ML-r2SCAN predicts that a neutral fluorine vacancy defect in tetragonal indium oxyfluoride (P4/nmm, No. 129) (F-rich) has a defect formation energy of 4.4 eV.
ML-r²SCAN+rVV10 with HSE06 band edges predicts that Fm-3m MgSe(100) on I-42d CuInS2(110) has a valence offset (film less substrate) of -0.7 eV.